Estimates, from a fitted model

Columns: ML-estimated point of fusion [kelvin]; ML-estimated thermal conductivity [W/mK]; ML-estimated volume per atom [Å³ per atom]; ML-estimated formation enthalpy [eV/atom]
SeI2, 409 0.84 37.9 0.04
InFe2, 1342 17.7 14.52 0.08
Rb9La3CdBr20, 904 0.428 38.3 -2.1
Ni5Sn [C2/m], 1423 34.7 12.20 -0.15
ZrBi3 [Pm-3m], 1077 11.7 28.0 -0.34
SnICl, 536 0.67 31.5 -0.8
Cs0.54Rb1.46, 322 29.3 96.3 -0.02
AsCl5, 248 1.33 28.9 -0.59
BiH5, 277 2.44 14.00 0.27
CaSc3, 1308 21.7 28.7 -0.04
Er3Sb4Pt4, 1795 5.8 21.8 -1.1
LiScAs4S8, 815 0.95 22.2 -0.65
La2O5Cu5, 1512 1.54 14.35 -1.8
Mn1.1Ti1.9, 1594 14.2 15.03 -0.17
Tl2Se3, 645 0.54 28.1 -0.23
B2Br3CsCuI6, 476 0.53 36.6 -0.61
ZnP, 1174 3.11 17.48 -0.30
Cs2LaF6, 887 1.18 20.8 -3.5
Sc2Cr, 1473 5.3 19.91 -0.03
AlP3S6, 671 2.08 23.4 -0.49
SnClN, 1011 8.1 19.07 -0.50
Cs3Pr2NO7, 1215 0.73 19.93 -2.3
EuBr3, 879 1.14 30.1 -2.0
Ag0.4Mg0.6, 862 89 19.36 -0.15